Properties predicted by machine learning for possibly hypothetical materials (not first-principles results).

crystal & theory & remark & result \\
\hline
Sr0.5Pb0.5Hf0.5Ti0.5O3/BaxPb1−xZrO3 (x = 0.5), coherently strained to (001)-oriented PrScO3 & an ML model of a dielectric-dependent hybrid + SOC & this method failed a lab check & valence band offset Ev(Sr0.5Pb0.5Hf0.5Ti0.5O3) − Ev(Ba0.5Pb0.5ZrO3) 0.23 eV \\
SrHfxTi1−xO3 (x = 0.5)/SrTiO3, coherently strained to (001)-oriented SrTiO3 & an ML model of a dielectric-dependent hybrid + SOC & this method failed a lab check & valence band offset Ev(SrHf0.5Ti0.5O3) − Ev(SrTiO3) -0.50 eV \\
β-AlGaO3/β-Al1.5In0.25Ga0.25O3, coherently strained to (001)-oriented β-Al0.25Ga1.75O3 & an ML model of a dielectric-dependent hybrid + SOC & this method failed a lab check & valence band offset Ev(β-AlGaO3) − Ev(β-Al1.5In0.25Ga0.25O3) 0.17 eV \\
β-Al1.5In0.25Ga0.25O3/β-Al0.25In0.25Ga1.5O3, coherently strained to (010)-oriented β-Al0.25Ga1.75O3 & an ML model of a dielectric-dependent hybrid + SOC & this method failed a lab check & valence band offset Ev(β-Al1.5In0.25Ga0.25O3) − Ev(β-Al0.25In0.25Ga1.5O3) -0.21 eV \\
SrSn0.25Ti0.75O3/KTa0.25Nb0.75O3 on SrTiO3(001) & an ML model of a dielectric-dependent hybrid + SOC & this method failed a lab check & valence band offset Ev(SrSn0.25Ti0.75O3) − Ev(KTa0.25Nb0.75O3) 0.05 eV \\
LaGaO3/SrGeO3 on NaNbO3(001) & an ML model of a dielectric-dependent hybrid + SOC & this method failed a lab check & valence band offset Ev(LaGaO3) − Ev(SrGeO3) -0.08 eV \\
Ba0.5Ca0.5Hf0.25Ti0.75O3/CaSnO3, coherently strained to (001)-oriented SrTiO3 & an ML model of a dielectric-dependent hybrid + SOC & this method failed a lab check & valence band offset Ev(Ba0.5Ca0.5Hf0.25Ti0.75O3) − Ev(CaSnO3) 0.83 eV \\
BaTiO3/LaAlxSc1−xO3 (x = 0.5), coherently strained to (001)-oriented Ba0.5Pb0.5Sn0.5Ti0.5O3 & an ML model of a dielectric-dependent hybrid + SOC & this method failed a lab check & valence band offset Ev(BaTiO3) − Ev(LaAl0.5Sc0.5O3) 0.28 eV \\